Machine-learning estimates, not calculations

{"formula": "Fm-3m Ni(111) on Fd-3m NdPt2(111)", "xc": "estimated r2SCAN+rVV10", "work of separation [J/m²]": 3.47}
{"formula": "K(110)/diamond-structured C(110) interface", "xc": "estimated r2SCAN+rVV10", "remark": "this method failed its lab check", "work of separation [J/m²]": 1.35}